Surrogate-model predictions

| Crystal | Symmetry | System | Functional | Binding energy (positive if they attract) (Be_Zr(0) + P_Hf(+1) → Be_Zr–P_Hf(+1)) [eV] |
|---|---|---|---|---|
| HfZrO4 | Pc | Be_Zr-P_Hf complex, an ordered alloy | ML-HSE06 | 1 |